Output of a DFT surrogate for possibly hypothetical materials

| compound | method | remark | estimated Tauc gap [eV] |
|---|---|---|---|
| amorphous Nb0.47Ta0.42Ge0.11Ox | ML-r2SCAN with HSE06's shift | a learned potential made the glass; this method failed a lab check | 4.32 |